Calculated results with some random noise added

monoclinic ZrO2 in P21/c, Ga on Zr's site next to Ti on Zr's site by approximate DFT-HSE06 (remark: the host may rearrange around Ga_Zr–Ti_Zr(+2); the host may rearrange around Ga_Zr(+2); the host may rearrange around Ti_Zr(+2)) -> binding energy (positive if they attract) (Fermi level at the host's own trapped hole's level) 0.35 eV
sapphire (aluminum(III) oxide), nearest-neighbor F_O–Zr_Al pair by approximate DFT-HSE06 -> binding energy (positive if they attract) (Fermi level at mid-gap) -0.7 eV